Ca2(Se2O5)(SeO3) (P-1), N on O's site | ML-HSE (remark: further charges may be stable) | acceptor level (0/-1) above E_v: 2.2 eV
Ca₂YNbO₆ (P2₁/c, monoclinic) | ML-HSE | predicted band gap: 5.0 eV
a-SiO₂/(Rb,Ta)O_x/a-HfO₂ (Rb:Ta = 50:50 in the interlayer) | ML-r²SCAN (remark: a learned potential made the glass; this method failed a lab check; the HfO2 is largely crystalline) | V_th shift: -1.18 V
K₂Li₂CeTe₄ (C2/m, monoclinic) | ML-r2SCAN+rVV10 | effective mass of holes: 1.5 m_e
Mn₂Co₃Si (P6₃/mmc, hexagonal), (101̄0) facet | ML-r²SCAN | work function Φ: 4.4 eV
LaPdSbO6 (P312) | ML-r²SCAN | effective mass of holes: 4 m_e
Er3Si5 on InAlAs2(001) | ML-r²SCAN | interfacial energy per unit area (γ_int): 0.1 J/m2
In₀.₁₈₇₅Al₀.₁₂₅Ga₀.₆₈₇₅As/InₓAl₁₋ₓAs (x = 0.625) heterojunction (substrate: GaAs(001)) | ML-HSE06 with spin–orbit coupling (remark: this method failed a lab check) | valence-band offset (In₀.₁₈₇₅Al₀.₁₂₅Ga₀.₆₈₇₅As minus In₀.₆₂₅Al₀.₃₇₅As): 0.0 eV